Values estimated by a neural network.

ML-HSE run on monoclinic La₂CoO₄ (C2/m, monoclinic), (111) surface, from the bulk band edges finished: valence band maximum below the vacuum level = 4.94 eV
ML-r2SCAN with HSE06 band edges run on Li3Cd2AsO6 (C2/m), Cd on Li's site, in the growth that favours it most (remark: further charges may be stable) finished: formation energy with the Fermi level at midgap = -0.18 eV
ML-HSE run on orthorhombic Sc₃Al₅SnO₁₄ (Ama2, orthorhombic) finished: estimated E_gap = 5.36 eV
ML-HSE run on ZnY2O4 (Pnma), (310) surface, from the bulk band edges finished: valence band maximum below the vacuum level = 6.71 eV